Predictions of a model fitted to DFT for known or invented materials (not calculations):

ML-r²SCANh run on monoclinic O5SSr2 (P2_1/c) finished: predicted minimum direct energy gap = 5.1 eV
ML-DFT-HSE06 run on Sr4NdO(BO3)3 (Cm) (remark: 4f levels left out) finished: predicted minimum direct energy gap = 5.9 eV
ML-DFT-HSE06 run on tetragonal Cl6CsInTl2 (I4_1/amd) finished: predicted minimum direct energy gap = 4.5 eV
ML-DFT-HSE06 run on BiMnInS3 (Pnma) finished: predicted minimum direct energy gap = 1.4 eV
ML-DFT-r2SCAN run on tetragonal Cu3LaO6Sr2 (P4/mmm) finished: predicted minimum direct energy gap = 0.8 eV
ML-DFT-HSE06 run on triclinic Na2O2Ra2S4U (P-1) finished: predicted minimum direct energy gap = 2.6 eV
ML-r²SCAN+U run on monoclinic BrCuErO6Te2 (P2_1/c) (remark: 4f levels left out) finished: predicted minimum direct energy gap = 2.1 eV
ML-r²SCAN+rVV10 run on trigonal Br3KRb2 (P-3m1) finished: predicted minimum direct energy gap = 5.0 eV
ML-DFT-HSE06 run on triclinic As6Co2In3Mn4NiO30 (P1) finished: predicted minimum direct energy gap = 2.5 eV
ML-DFT-r2SCAN run on monoclinic As6Ba3Ge2Li4 (C2/m) finished: predicted minimum direct energy gap = 0.5 eV
ML-r²SCAN+rVV10 run on monoclinic C3H10ZnBr (P2_1/m) finished: predicted minimum direct energy gap = 5.3 eV
ML-DFT-HSE06 run on cubic Ca2O4Pb (Pm-3m) finished: predicted minimum direct energy gap = 2.4 eV
ML-r²SCAN+rVV10 run on monoclinic FGeSe (C2/m) finished: predicted minimum direct energy gap = 1.9 eV
ML-r²SCAN+rVV10 run on Ba3Ca3PuAl2Cl18 (P-1) finished: predicted minimum direct energy gap = 0.5 eV
ML-DFT-r2SCAN run on monoclinic AlNaSe2 (C2/c) finished: predicted minimum direct energy gap = 3.3 eV
ML-HSEsol run on tetragonal GaHg2I5 (I4/mcm) finished: predicted minimum direct energy gap = 2.5 eV